Estimates, from a fitted model

ML-estimated bandgap [electron volts]
La1.6Er0.4WO6: 3.82
Na7TaN4: 1.95
CuWO3.92Se0.08: 2.36
MgY2O6 (No. 136): 5.20
NdNaGeS4: 3.09
ScLiSrSi2O7: 6.58
RuSe1.96O0.04: 0.88
Ga0.54Sb1.46S0.15: 0.62